PtInSi in F-43m, No. 216 by ML-r2SCAN -> plasma frequency 7.18 eV
ScIr/Si(001) metal-semiconductor junction, with Pd segregated at the interface by ML-r²SCAN with HSE06 band edges (remark: this method failed a lab check) -> electron barrier 0.34 eV